Machine-learning estimates, not calculations

| Crystal | Functional | Remark | Work of separation [J/m^2] |
|---|---|---|---|
| cubic LaRh2 (100) on top of cubic titanium nitride (100) | ML-estimated r²SCAN+rVV10 | - | 2.1 |
| tetragonal CuAu (110) on top of orthorhombic SrGa2Te4 (010) | ML-estimated r²SCAN+rVV10 | this method failed a lab check: work of separation | 0.8 |